Calculated results with some random noise added

Crystal & Symmetry & Case & Theory & Remark & Result \\
\hline
bulk 2H-molybdenum(IV) sulfide & - & interstitial vanadium diffusion, charge state +2, unpaired electrons: 3 & approximate HSE06 & r2SCAN's barrier changed by -0.14 eV from the smaller supercell to the larger, so it may not be converged in the cell's size & E_mig within the (0 0 1) plane 1.18 eV \\
zinc-blende gallium(III) arsenide & F-43m & In_Ga-As_Ga complex & approximate HSE06 & - & (+/0) charge transition level above the VBM 0.31 eV \\
alpha-aluminium oxide & - & F_O-C_Al complex & approximate HSE06 & C_Al–F_O can rearrange into a lower defect & (3+/2+) charge transition level above the VBM 0.2 eV \\
diamond cubic Si & Fd-3m & Pt on Si's site next to Te on Si's site & approximate HSE06 & - & complex binding energy for Fermi energy at the valence band edge (energy released on pairing) 0.28 eV \\